{"compound": "FeCo₂Ga on an α-Ga₂O₃ (0001) substrate", "method": "ML-r2SCAN with HSE06 band edges", "remark": "this method failed a lab check", "electron barrier height [eV]": 1.1}
{"compound": "TeMo₂O₉", "space_group": "P2/m", "method": "ML-r2SCAN", "electronic part of the relative permittivity at the r²SCAN level": 5.4}
{"compound": "C₃H₉AlCl₃P", "space_group": "P2₁/m", "method": "ML-r2SCAN+rVV10", "formation energy [eV per atom]": -0.6}
{"compound": "Rb₅Ge₂CaS₆", "space_group": "C2/m", "method": "ML-r2SCAN", "K0 [GPa]": 24}